Estimated by a model fitted to DFT

## polar orthorhombic hafnium dioxide (Pca2_1), pair made of a Sn substitutional on Hf and a H interstitial defect
ML-estimated HSE results
remark: shallow levels aren't counted
E_CBM - E(−3/−1): 1.35 eV